Re(0001) in contact with SiO₂(100) (rutile structure) | ML-r2SCAN+rVV10 with HSE06 band edges | electron barrier 2.92 eV